Output of a DFT surrogate for real and hypothetical materials (not first-principles results):

Crystal & Space group & Theory & Interband ε2 (3 eV) \\
\hline
Ni$_{5}$Al$_{4}$Sn$_{2}$ & P-3m1 & ML-r2SCAN & 12.5 \\
CaTi$_{3}$In$_{4}$Hg$_{4}$ & P2$_{1}$/m & ML-r2SCAN & 16.9 \\
Ag$_{5}$PS$_{5}$ & C2/m & ML-r2SCAN & 6.19 \\
NbVMo$_{2}$ & Pmma & ML-r2SCAN & 22.3 \\
LuFe$_{4}$Si$_{2}$ & Pnnm & ML-r2SCAN & 12.6 \\
GdW$_{6}$Se$_{8}$ & R-3 & ML-r2SCAN & 13.6 \\
Ca$_{5}$Ga$_{2}$ & Ibam & ML-r2SCAN & 6.16 \\
Th$_{6}$TiCd$_{3}$Hg$_{2}$Ir$_{3}$ & P-1 & ML-r2SCAN & 12.8 \\
Ba$_{3}$Mn$_{2}$Sn$_{4}$ & C2/m & ML-r2SCAN & 12.1 \\
CaPr$_{3}$Mo$_{2}$C$_{3}$N & Cm & ML-r2SCAN & 10.4 \\
La$_{2}$Ni$_{5}$Ga$_{3}$ & Ibam & ML-r2SCAN & 10.2 \\
MnPt$_{3}$Ga & C2/c & ML-r2SCAN & 14.6 \\
PrMnNi$_{4}$ & Cmmm & ML-r2SCAN & 13.7 \\
ZrTaAl$_{4}$ & F-43m & ML-r2SCAN & 20.1 \\
CaPd$_{6}$Au$_{5}$ & Cmmm & ML-r2SCAN & 11.3 \\
HfPt6Mn5 & Cmmm & ML-r2SCAN & 18.9 \\
Zr$_{3}$IrAu$_{2}$Cu$_{3}$ & P-62m & ML-r2SCAN & 15.4 \\
Mg$_{3}$V$_{3}$Ge$_{9}$Te & P31m & ML-r2SCAN & 22.4 \\
Ba$_{9}$Si$_{2}$Rh$_{3}$Au$_{3}$ & P4/nmm & ML-r2SCAN & 7.65 \\
YZn3Bi3 & R-3 & ML-r2SCAN+rVV10 & 22.0 \\
ScCu$_{4}$Al$_{8}$ & I4/mmm & ML-r2SCAN & 21.1 \\
YCr$_{5}$ & F-43m & ML-r2SCAN & 16.3 \\
YPtAu$_{4}$ & F-43m & ML-r2SCAN & 12.5 \\
Sr2Au2Sn & C2/c & ML-r2SCAN & 5.99 \\
Mg$_{2}$OsSn & P6$_{3}$/mmc & ML-r2SCAN & 9.7 \\
LaTiGe$_{2}$ & P4/mmm & ML-r2SCAN & 14.2 \\
Y$_{4}$Si$_{7}$ & Pmm2 & ML-r2SCAN & 13.8 \\
Mg$_{5}$Sc$_{5}$Cu$_{5}$Ni & Amm2 & ML-r2SCAN & 8.1 \\
Y$_{4}$AgHgAu$_{2}$ & P4/nmm & ML-r2SCAN & 8.1 \\
Ca$_{2}$Ga$_{7}$AgIr & P4/mmm & ML-r2SCAN & 13.5 \\
Sc2Zn3Al3 & Pmmm & ML-r2SCAN & 13.5 \\
Ca$_{2}$Ir$_{4}$Ge$_{3}$As & P-4m2 & ML-r2SCAN & 9.1 \\